Estimates for ideal, clean interfaces

TaTe4(100)/SrHg(110) stack by surrogate r²SCAN+rVV10 -> work of separation W_sep 1.23 J/m^2
CoGa3(001)/Ti2C(100) stack by surrogate r²SCAN+rVV10 -> work of separation W_sep 3.15 J/m^2
P4/mmm TaRu(101) on Fm-3m Au(110) by surrogate r²SCAN+rVV10 -> work of separation W_sep 3.34 J/m^2
TaB(010)/VN(100) stack by surrogate r²SCAN+rVV10 -> work of separation W_sep 3.58 J/m^2
CuAu3(100)/LaSF(001) stack by surrogate r²SCAN+rVV10 (remark: this method failed a lab check: work of separation) -> work of separation W_sep 1.39 J/m^2
TaMoN(001)/hexagonal NbN(10-11) stack by surrogate r²SCAN+rVV10 -> work of separation W_sep 2.56 J/m^2
KTaO3(110)/Ba3V2O8(01-12) stack by surrogate r²SCAN+rVV10 -> work of separation W_sep 1.15 J/m^2
CoAl(110)/AlInAs2(100) [zincblende (110)] stack by surrogate r²SCAN+rVV10 (remark: this method failed a lab check: work of separation) -> work of separation W_sep 2.09 J/m^2